In substituting for Cd (In_Cd) in ordered CdTe₀.₂₅Se₀.₇₅ in #25 was studied in ML-r2SCAN+rVV10 with HSE06 band edges (remark: further charges may be stable), where its donor level (+/0) above Ev equals 1.3 eV.

Within ML-r²SCAN, amorphous SiO2/HfO2 with an oxide layer of 75% W and 25% Mo (remark: a learned potential made the glass; this method failed a lab check; the HfO2 is largely crystalline) is found to have a Vth shift of -0.21 V.

Within ML-HSE, S on O's site in Ag2VO2(AsO4) in P-1 (remark: further charges may be stable) is found to have a donor level (+/0) above Ev of 0.7 eV.

YVO₄(100) covered by CuZn(110) was studied in ML-r2SCAN+rVV10 with HSE06 band edges, where its ΦBn equals 0.4 eV.